These calculated values have been blurred a little, so none is exact.

For reference, the approximate r2SCAN meta-GGA segregation energy E_seg from the In0.5Ga0.5As interior for In0.5Ga0.5As on InP(001) with H incorporated interstitially at the interface (2D concentration of 1.43×10¹⁴ atoms per cm²) is about 0.09 eV.
In the approximate HSE06 hybrid DFT description of Te in place of As or P at the interface of In0.5Ga0.5As on InP(001) (1.43×10¹⁴ per cm²), the segregation energy E_seg from the InP interior is -0.10 eV.
Property: segregation energy from bulk Ge; system: Mg in place of Ge or Si at the interface of Ge on Si0.25Ge0.75(001) (1.59×10¹⁴ per cm²) (remark: the alloy is an ordered stand-in); approximate HSE06 hybrid DFT value: about 0.1 eV.
In the case of Se in place of Ge or Si at the interface of Si0.75Ge0.25 on Si(110) (1.19×10¹⁴ per cm²) (remark: the alloy is an ordered stand-in), the segregation energy from bulk Si from approximate HSE06 hybrid DFT is 0.0 eV.
Within the approximate HSE06 hybrid DFT approximation, the segregation energy E_seg from the GaAs interior for Bi in place of As at the interface of In0.25Ga0.75As on GaAs(001) (1.56×10¹⁴ per cm²) takes the value 0.0 eV.
The approximate r2SCAN meta-GGA prediction for the segregation energy from bulk Ge of Sn in place of Ge or Si at the interface of Si0.5Ge0.5 on Ge(001) (0.78×10¹⁴ per cm²) (remark: the alloy is an ordered stand-in) is -0.02 eV.
For a system consisting of interstitial Na at the Si/Si0.75Ge0.25(001) interface (2D concentration of 0.83×10¹⁴ atoms per cm²) (remark: the alloy is an ordered stand-in), the approximate r2SCAN meta-GGA segregation energy E_seg from the Si0.75Ge0.25 interior is 0.0 eV.
We consider Be replacing Ga at the interface between InAs and the GaSb(001) substrate (2D concentration of 1.33×10¹⁴ atoms per cm²), for which the approximate r2SCAN meta-GGA segregation energy E_seg from the GaSb interior is -0.08 eV.
If you need the segregation energy from bulk Si for the GaP/Si(001) heterojunction with S replacing an interfacial Si atom (2D concentration of 1.69×10¹⁴ atoms per cm²), approximate r2SCAN meta-GGA gives about -0.3 eV.
When substitutional B on Ge or Si sites at the Si0.5Ge0.5/Si(111) interface (2D concentration of 1.95×10¹⁴ atoms per cm²) (remark: the alloy is an ordered stand-in) is treated with approximate r2SCAN meta-GGA, the segregation energy from bulk Si is about -0.25 eV.
As for Be_Ge or Be_Si at the Ge/Si(001) interface (2D concentration of 1.69×10¹⁴ atoms per cm²), the segregation energy from bulk Si with approximate HSE06 hybrid DFT comes out at -1.2 eV.
